Estimates, from a fitted model

# ML-estimated fundamental gap [eV]; ML-estimated thermal conductivity k [W/(m K)]; ML-estimated maximum zone-centre phonon frequency [cm^-1]; ML-estimated high-frequency permittivity; ML-estimated Debye temperature [kelvins]
In3Ag3Hg6As4S18, 1.95 0.42 380 7.2 179
CaPdI₄O₁₂, 1.94 1.4 831 4.12 239
La₃SeAs₅ (P6₃/mcm, no. 193), 0.61 2.8 238 13.2 262
NaYZnN₂, 2.22 5.1 549 5.7 474
HfNO, 2.77 8 841 6.2 464
BeCdS₂, 3.60 4.6 554 5.2 342
As₃Cs₀.₂Rb₄.₈Si, 1.24 0.63 454 5.6 144
In2AgMoAsSe4, 1.18 0.9 306 8.8 174
MgCd5Te5Se, 1.72 1.4 266 6.7 163
Mn₀.₄₃Zn₀.₅₇GeN₂ (Pna2₁, no. 33), 2.65 12 798 5.2 540
Te₁.₉₄Ti₀.₀₆Os, 0.37 3.9 241 18.5 285
Ba4ZnCo3P6O23, 3.75 2.0 1178 2.87 392
Li3DyCl6, 6.72 1.0 319 2.99 263
Ca1.8Ba0.2CoTeO6, 3.09 2.2 728 3.70 473
ZrCl₃.₈₈Br₀.₁₂, 4.39 1.2 398 3.28 174
Li6Ta3Te8NO26, 3.84 1.2 914 4.02 300
HPr(Te₂O₅)₂, 3.64 1.0 1191 4.33 262
Ho0.2Sm0.8CrO3, 3.07 3.3 713 4.77 530
Mg₀.₅Ba₀.₅Zn₂N₂, 1.81 3.1 585 6.4 445
Cs₂ZrI₅.₇Cl₀.₃, 2.24 0.42 208 4.02 109
Zn₀.₄₁Be₀.₅₉Se, 3.87 9 528 5.7 351
Zn₀.₇₇Be₀.₂₃O, 3.97 14 736 3.47 506
RbFe₂GaCl₂O₃ (R32, no. 155), 3.20 2.3 719 3.01 262
K₀.₉Cs₀.₁Ta₃Mo₂O₁₂, 2.08 3.1 949 4.65 392